Rough figures, taken from calculations and perturbed at random

formula; symmetry; system; method; remark; result
molybdenite (MoS2); P63/mmc; complex of a Nb atom occupying a Mo site and a missing Mo atom; approximate HSE06; -; ε(0/-1) above the valence band maximum -0.09 eV
wurtzite AlN; P63mc; manganese on the aluminum site; approximate HSE06; -; transition level above valence band (+1/0) 1.33 eV
m-HfO2; -; nearest-neighbour pair of the O vacancy and Ca substituting for Hf; approximate HSE06; -; transition level above valence band (0/-1) 3.95 eV
4H-SiC; P63mc; vanadium (V, which isn't a vacancy) on Si's site next to interstitial C; approximate hybrid DFT (HSE06); -; transition level above valence band (+3/+2) 0.12 eV
diamond cubic Si; Fd-3m; Se at a Si site paired with a H interstitial; approximate HSE06; -; E(+1/0) − E_VBM 1.81 eV
β-Ga2O3; -; Be substituting for Ga paired with a Mg atom occupying a Ga site; approximate HSE06; the host may rearrange around Be_Ga–Mg_Ga(+1); transition level above valence band (+1/0) 0.53 eV
crystalline InGaZnO4, with Ga and Zn ordered in rows; -; zinc atom occupying a gallium site paired with a missing indium atom; approximate HSE06; "Zn_Ga–v_In(+1) can rearrange into a lower defect; the host may rearrange around Zn_Ga–v_In(+1); a lower state of Zn_Ga–v_In(+1) may be missing; Zn_Ga–v_In(0) can rearrange into a lower defect; the host may rearrange around Zn_Ga–v_In(0); Zn_Ga–v_In can rearrange into a lower defect"; transition level above valence band (+1/0) 0.31 eV
sinoite (Si2N2O); -; Al at a site normally held by Si directly beside F substituting for O; approximate HSE06; -; 0/-2 charge-state transition energy above the VBM 4.75 eV
3C-GaP; -; H_i interstitial; approximate HSE06; -; +1/-1 level, VBM-referenced 1.37 eV
alpha-quartz SiO2; P3221; Mg_Si-Sn_Si complex; approximate HSE06; "the host may rearrange around Mg_Si–Sn_Si(+2); the host may rearrange around Mg_Si–Sn_Si(0)"; transition level above valence band (+2/0) 0.45 eV
HfZrO4; Pc; Ta_Hf-H_i pair, an ordered alloy; approximate HSE06; "some electrons of Ta_Hf–H_i(-3) may be the host's own; some electrons of Ta_Hf–H_i(-5) may be the host's own; Ta_Hf–H_i(-5) may not be converged"; transition level above valence band (-3/-5) 5.49 eV
bixbyite In2O3; -; single F interstitial directly beside a single Ga atom replacing In; approximate HSE06; Ga_In–F_i can rearrange into a lower defect; 0/-1 ionization level above the VBM 0.92 eV
ZrSiO4; I41/amd; H atom at an interstitial site beside a missing Zr atom; approximate HSE06; -; ε(-1/-3) referenced to the valence band edge 2.14 eV
cubic GaAs; -; Si_As substitutional defect as a nearest neighbour of the Si-on-As substitution; approximate HSE06; -; -1/-2 thermodynamic level (from VBM) 0.17 eV
alpha-Al2O3; R-3c; Ca substituting for Al next to the Al monovacancy; approximate HSE06; "Ca_Al–v_Al(+2) can rearrange into a lower defect; the host may rearrange around Ca_Al–v_Al(+2); Ca_Al–v_Al(+1) can rearrange into a lower defect; a lower state of Ca_Al–v_Al(+1) may be missing; Ca_Al–v_Al can rearrange into a lower defect"; (+2/+1) level measured from the valence band maximum 0.38 eV
ZnTe; F-43m; Cl in place of one Te atom beside Cl on the Te site; approximate HSE06; the host may rearrange around Cl_Te–Cl_Te(0); +2/0 level, VBM-referenced 1.22 eV